Estimates, from a fitted model

# ML-estimated dielectric constant
CdClBrO4 7.7
CaW0.95Mo0.05O4 (space group I41/a, #88) 10
Nb3PrBa3O12 47
NbSmTiO6 34
Ag2VN3O11 7.9
Ta2BaO6 51
Ba1.8Sr0.2YNbCe0.016O6.032 43
BaHgMo2O8 11